Learned estimates of DFT results for real and hypothetical materials:

formula & theory & remark & conduction band offset of Al0.625Ga0.375As0.1875Sb0.8125 with respect to AlSb [eV] \\
\hline
AlSb/Al0.625Ga0.375As0.1875Sb0.8125 on InAs(001) & ML-HSE06 + SOC & this method failed a lab check & -0.02 \\